| Formula | Space group | Case | Method | Remark | Result |
|---|---|---|---|---|---|
| BaAgAuTe2 | #67 | - | ML-r2SCAN+rVV10 shifted to the HSE06 gap | - | refractive index in the long-wavelength limit 3.0 |
| Cs8SnSb4 | Cccm | at 300 K | ML-r2SCAN+rVV10 | - | phonon thermal conductivity for a grain size of 100 nm 0.33 W/m-K |
| Ge5Fe2O12(100) | #12 | - | ML-DFT (r2SCAN) | - | average surface stress (f_xx + f_yy)/2 (positive in tension) -0.4 N/m |
| P-3m1 CaMg2Bi2(10-11) on P63/mmc Cd(0001) | - | - | ML-r2SCAN+rVV10 | - | shortest interfacial contact distance 2.9 Å |
| Cs2Ag2GeSe4 | C2/m | - | ML-r2SCAN+rVV10 | - | cohesive energy (E_coh) 3.3 eV atom⁻¹ |
| Ba2RhAs | #225 | absolute temperature 300 K | ML-r2SCAN+rVV10 | - | four-phonon scattering as a percentage of all scattering of heat-carrying phonons 16 |
| Hf3GeO8 | #215 | Hf-site Sn | ML-hybrid DFT (HSE06) | further charges may be stable | donor ionization energy (+1/0) 5.3 eV |
| RbNpCl6 | #163 | - | ML-r2SCAN+rVV10 | - | splitting between the top valence band and the next same-spin band 0.03 eV |
| YCo4Bi12 | #204 | - | ML-r2SCAN+rVV10 | - | C44 27 GPa |
| La2Ti4PdAl3 | #115 | - | ML-DFT (r2SCAN) | - | reflectance at the local minimum of the reflection spectrum 51 % |
| Mg2GaSb3O8 | R-3 | - | ML-r2SCAN+U shifted to the HSE06 gap | - | ideal solar cell efficiency for a 0.5 μm thick absorber with direct absorption only 0 % |
| La2Ni2RhSn2 | Pmma | - | ML-DFT (r2SCAN) | - | quasi-static Q_LSPR (−ε_1/ε_2) at 633 nm 0.1 |